Estimates, from a fitted model

Table. ML-estimated band gap [eV].
Cu1 La2 O5 Pd1, 1.48
Bi1.8Sm0.2O3, 2.98
Al<sub>0.03</sub>Cu<sub>0.97</sub>O, 1.57
Ge<sub>0.5</sub>Ti<sub>0.5</sub>B<sub>2</sub>F<sub>12</sub>, 5.76
Ba3 Mo1 N4, 2.04
CaPtTe<sub>0.7</sub>W<sub>0.3</sub>O<sub>6</sub>, 2.35
Na0.36Tl0.64AsSe2, 1.58
Rb2HfCl4Br2, 4.41
BaYCuS<sub>2.8</sub>O<sub>0.2</sub>, 2.43
Tm2NiSe4, 0.80
CaEr2S4, 2.92
Cl1 H3 Mg1 O1, 6.91
K2Sc8Se13, 1.47
EuGe2P2, 0.92
KBiP1.8Pt0.2S6, 2.00
Cd1 Li1 P1 S4, 3.31
Rb<sub>0.3</sub>K<sub>0.7</sub>Cl, 8.22
cubic La<sub>0.14</sub>Co<sub>4</sub>P<sub>0.7008</sub>Sb<sub>10.9792</sub> (No. 204), 0.20
K3Ta3Zn2SO14, 4.28
Bi1 Ge1 Te3, 0.15
TbErV2O8, 3.55
Y0.01Zn0.99O, 3.28
Gd<sub>0.2</sub>Y<sub>0.8</sub>Mg<sub>2</sub>SbO<sub>6</sub>, 4.73
Ba3 Bi1 F3 O3, 3.50